Estimates, from a fitted model

Columns: ML-estimated Debye temperature θ_D [K]; ML-estimated fusion temperature [kelvin]; ML-estimated formation enthalpy [eV per atom]; ML-estimated thermal conductivity [W/(cm K)]
Nb5CrC6, 745, 3126, -0.60, 0.249
Ca3.7Er0.3Bi3, 183, 1546, -0.96, 0.0080
HfTaNbN$_{3}$, 537, 2830, -1.48, 0.186
MnC5N3O6F5, 251, 459, -1.13, 0.0193
Sb$_{3}$HS$_{3}$I$_{4}$, 136, 545, -0.24, 0.0066
V$_{6}$Sn$_{4}$Mo$_{3}$H$_{2}$O$_{32}$, 347, 1130, -2.04, 0.0243
SmSnGe, 256, 1405, -0.72, 0.147
YRu$_{2}$, 263, 2009, -0.26, 0.138
Ho(NaS)$_{3}$, 306, 1385, -1.72, 0.0230
Ca$_{3}$Co$_{2}$Ge$_{3}$O$_{12}$, 584, 1840, -2.36, 0.0493
EuNiSn, 207, 1308, -0.56, 0.094
SeNi2Ga, 251, 1129, -0.45, 0.141
Al$_{9}$Co$_{1.96}$Pt$_{0.04}$Sr, 464, 1390, -0.36, 0.51
Ca$_{3.53}$Sr$_{0.47}$Bi$_{3}$, 178, 1485, -0.97, 0.0093
Nd$_{2}$NbAs$_{2}$, 267, 2066, -1.25, 0.0489
GdRu4As12, 350, 1513, -0.49, 0.0354
Ni0.1Co0.9, 447, 1664, -0.02, 0.92
Sr$_{2}$Zn$_{2}$CoP$_{2}$O$_{2}$, 296, 1515, -1.54, 0.0219
LaZrO$_{3}$, 435, 2589, -3.65, 0.235
I4/mmm Sr2Rh3(IO)2, 186, 1358, -1.40, 0.0271
Ir$_{0.9}$Sb$_{0.168}$Ge$_{0.672}$Se, 325, 1568, -0.51, 0.063
La0.7Ba0.3Ga2Ir3, 290, 1950, -0.60, 0.101
TaGeO, 376, 1791, -1.41, 0.136
K$_{3}$Co$_{3}$Ag$_{3}$Sb$_{4}$, 179, 956, -0.19, 0.0434
Tl$_{2}$ZnGeTe$_{4}$, 138, 916, -0.32, 0.0053
Rb$_{2}$SeO$_{3.95}$S$_{0.05}$, 223, 963, -1.65, 0.0101
Ca$_{0.985}$Ba$_{0.007}$VBr$_{0.2328}$I$_{2.6772}$, 144, 1086, -1.40, 0.0072
Sr$_{2}$CuTe$_{0.12}$W$_{0.88}$O$_{6}$, 364, 1926, -2.48, 0.0242
Cr$_{4}$C, 598, 1666, -0.10, 0.097
Ti$_{0.95}$Zr$_{0.05}$, 383, 1765, -0.04, 0.171
La3(B3Fe4)2, 426, 1681, -0.32, 0.078
NbTaPd, 270, 1995, -0.23, 0.263